Surrogate-model predictions

Ti₂AlC(0001) [P6₃/mmc] grown on NdGaO₃(110) [Pnma] / ML-predicted r2SCAN+rVV10 (remark: this method failed a lab check: work of separation) / interface separation energy: 3.3 J/m^2
Co₂MnSi(211) [Fm3̄m] grown on CuTe(001) [Pmmn] / ML-predicted r2SCAN+rVV10 / interface separation energy: 1.5 J/m^2
AlN(101̄0) [P6₃mc] grown on CrCl₃(0001) [R3̄] / ML-predicted r2SCAN+rVV10 / interface separation energy: 0.4 J/m^2
HfO₂(111̄) [P2₁/c] grown on TiS₃(001) [P2₁/m] / ML-predicted r2SCAN+rVV10 / interface separation energy: 0.3 J/m^2